GaN/amorphous Ta0.8Hf0.2O2.4 interface
functional: ML-r²SCAN with hybrid band edges
remark: a learned potential made the glass; this method failed a lab check
conduction band offset (CBO, Ta0.8Hf0.2O2.4 relative to GaN): 1.36 eV

4H-SiC/amorphous Zr0.9Ta0.1O1.76N0.2 interface
functional: ML-r²SCAN with hybrid band edges
remark: a learned potential made the glass; this method failed a lab check
conduction band offset (CBO, Zr0.9Ta0.1O1.76N0.2 relative to 4H-SiC): 0.04 eV

GaN/amorphous Hf0.9Ca0.1O1.16N0.5 interface
functional: ML-r²SCAN with hybrid band edges
remark: a learned potential made the glass; this method failed a lab check
conduction band offset (CBO, Hf0.9Ca0.1O1.16N0.5 relative to GaN): 1.21 eV

amorphous Al0.8Mg0.2O1.4 on monolayer MoS2
functional: ML-r²SCAN with hybrid band edges
remark: a learned potential made the glass; this method failed a lab check
conduction band offset (CBO, Al0.8Mg0.2O1.4 relative to MoS2): 2.54 eV

WS2 monolayer/amorphous Nd2O3 interface
functional: ML-r²SCAN with hybrid band edges
remark: a learned potential made the glass; this method failed a lab check; 4f levels left out
conduction band offset (CBO, Nd2O3 relative to WS2): 3.10 eV

4H-SiC/amorphous Si0.8Y0.2O1.9 interface
functional: ML-r²SCAN with hybrid band edges
remark: a learned potential made the glass; this method failed a lab check
conduction band offset (CBO, Si0.8Y0.2O1.9 relative to 4H-SiC): 2.42 eV

4H-SiC/amorphous Nd0.6Er0.4O0.91N0.39 interface
functional: ML-r²SCAN with hybrid band edges
remark: a learned potential made the glass; this method failed a lab check; 4f levels left out
conduction band offset (CBO, Nd0.6Er0.4O0.91N0.39 relative to 4H-SiC): -0.38 eV

Si/amorphous Nb0.6Al0.4O2.1 interface
functional: ML-r²SCAN with hybrid band edges
remark: a learned potential made the glass; this method failed a lab check
conduction band offset (CBO, Nb0.6Al0.4O2.1 relative to Si): 0.40 eV